Al2O3–crystalline W3TaC4 interface, with 7 interfacial O atoms per nm² | ML-r²SCAN (remark: a learned potential made the glass; this method failed a lab check) | gate electrode EWF 4.7 eV
HfO2–CuSc interface | ML-r²SCAN (remark: a learned potential made the glass; this method failed a lab check) | gate electrode EWF 3.4 eV